Machine-learning estimates, not calculations

## SiC (P63mc), Li migration by the vacancy mechanism, 4H, on C's site, paired with a vacancy of C, charge +1
surrogate r2SCAN results
migration barrier: 4 eV

## alpha-alumina, defect pair of silicon on the aluminum site and lithium on the aluminum site (Si_{Al}–Li_{Al})
ML-estimated HSE06 results
pairing energy (energy cost of separating the pair) for neutral pair from neutral constituents: 7.26 eV